Surrogate-model predictions for real and hypothetical materials (not calculations):

Mg8Zn3Al2 (#65) was studied in ML-r2SCAN, where its interband contribution to ε_2 at 5 eV equals 1.54. Within ML-r2SCAN+rVV10, Cs2SrYbAs2 (#115) is found to have an interband contribution to ε_2 at 5 eV of 4.46. Ti2CuSi4 (#63) was studied in ML-r2SCAN, where its interband contribution to ε_2 at 5 eV equals 15.1. Within ML-r2SCAN, Ca2Sn3PdAu6 (Cmmm) is found to have an interband contribution to ε_2 at 5 eV of 5.42. Within ML-r2SCAN, Y5Cu3 (#65) is found to have an interband contribution to ε_2 at 5 eV of 5.92. LaIrZn11 (C2/m) was studied in ML-r2SCAN, where its interband contribution to ε_2 at 5 eV equals 7.31. W5RhSc6 (#33) was studied in ML-r2SCAN, where its interband contribution to ε_2 at 5 eV equals 11.4. Within ML-r2SCAN, Ti4WRu3 (#123) is found to have an interband contribution to ε_2 at 5 eV of 14.8. Within ML-r2SCAN, MgCo12 (I4/mmm) is found to have an interband contribution to ε_2 at 5 eV of 4.58. Within ML-r2SCAN, Sb3Mg4 (Immm) is found to have an interband contribution to ε_2 at 5 eV of 10.1. Within ML-r2SCAN, TiSbTe (Cm) is found to have an interband contribution to ε_2 at 5 eV of 9.2. Within ML-r2SCAN, Al4Ni3Ga (#166) is found to have an interband contribution to ε_2 at 5 eV of 10.1. Within ML-r2SCAN, ScZnCu3 (#63) is found to have an interband contribution to ε_2 at 5 eV of 7.05. MnRh6As3P (#187) was studied in ML-r2SCAN, where its interband contribution to ε_2 at 5 eV equals 9.4. La2NiCu (#11) was studied in ML-r2SCAN, where its interband contribution to ε_2 at 5 eV equals 5.44. Within ML-r2SCAN, BaPtAlSn2 (#129) is found to have an interband contribution to ε_2 at 5 eV of 6.83. Ti10Co12Ag9Sb3Mo6 (#189) was studied in ML-r2SCAN, where its interband contribution to ε_2 at 5 eV equals 8.12. Cu2SeS (#122) was studied in ML-r2SCAN, where its interband contribution to ε_2 at 5 eV equals 3.64. Ba6SN2 (#12) was studied in ML-r2SCAN+rVV10, where its interband contribution to ε_2 at 5 eV equals 3.23. Within ML-r2SCAN, LaIrSiO (#129) is found to have an interband contribution to ε_2 at 5 eV of 5.78. Within ML-r2SCAN, IrPd2Zn3 (#65) is found to have an interband contribution to ε_2 at 5 eV of 6.01. Within ML-r2SCAN, BaCo2Bi3Pt15 (#123) is found to have an interband contribution to ε_2 at 5 eV of 6.96. CaTaFe4Si4 (#123) was studied in ML-r2SCAN, where its interband contribution to ε_2 at 5 eV equals 8.48. Within ML-r2SCAN, Y2In3Si (#69) is found to have an interband contribution to ε_2 at 5 eV of 7.12. Ti5Mn4Hf (P-6m2) was studied in ML-r2SCAN, where its interband contribution to ε_2 at 5 eV equals 9.5. Within ML-r2SCAN, CaZn13 (#226) is found to have an interband contribution to ε_2 at 5 eV of 3.46. Within ML-r2SCAN, Al2GaSi3 (P4mm) is found to have an interband contribution to ε_2 at 5 eV of 7.01. ScMg4Sr (P4/mmm) was studied in ML-r2SCAN, where its interband contribution to ε_2 at 5 eV equals 2.52. Within ML-r2SCAN, CaZn4Sn3 (#123) is found to have an interband contribution to ε_2 at 5 eV of 4.37. Within ML-r2SCAN+rVV10, Hg2TaF6 (#65) is found to have an interband contribution to ε_2 at 5 eV of 0.99. Within ML-r2SCAN, Ti2IrPd2SbAl2 (P-4m2) is found to have an interband contribution to ε_2 at 5 eV of 10.9. Within ML-r2SCAN, Ca2LaSi4 (#71) is found to have an interband contribution to ε_2 at 5 eV of 8.05.